Surrogate-model predictions for materials that may not exist.

According to an ML model of the study of adsorption in HSE06 (starting from r2SCAN's structures), the (0 0 1) surface plane of inverse spinel MnFe2O4 in #91 has an Ead of H using HSE06 of -1.49 eV.

At the ML model of the study of adsorption in HSE06+D4 (starting from r2SCAN's structures) level, the (111) surface of Sr2ZnTeO6 in Fm-3m shows an adsorption energy ΔE_H calculated with HSE06+D4 of -0.15 eV.

At the ML-RPBE level, the (11-20) surface of In3YTi4O14 in R-3m shows a CO adsorption energy using the revised PBE functional of Hammer, Hansen and Nørskov of -0.55 eV.

At the ML-RPBE level, the (20-23) surface of TaWAs2 in P-6m2 shows a HCOO adsorption energy using the revised PBE functional of Hammer, Hansen and Nørskov of -2.34 eV.

According to ML-RPBE, the (011) surface of Ag2CdGeSe4 in Pna21 has an energy of carbon adsorption with the revised Perdew–Burke–Ernzerhof (RPBE) functional of 4.75 eV.

According to ML-DFT (r2SCAN), the (1 0 3) surface plane of Ag1 Au2 Ge1 in #123 has a chlorine adsorption energy calculated with the r²SCAN functional of -0.80 eV.

At the ML-RPBE level, the (1 0 0) surface plane of As1 Dy1 in #225 shows a CO adsorption energy using the revised PBE functional of Hammer, Hansen and Nørskov of -0.38 eV.

According to ML-RPBE, the (10-13) surface plane of Al2 Co1 Ga1 in #194 has a CO adsorption energy using the revised PBE functional of Hammer, Hansen and Nørskov of -1.34 eV.